Surrogate-model predictions

ML-estimated r²SCAN+rVV10 predicts that F-43m LuNiSb(110) on Fm-3m Cs2TeCl6(110) has an ideal work of separation of 1.49 J/m².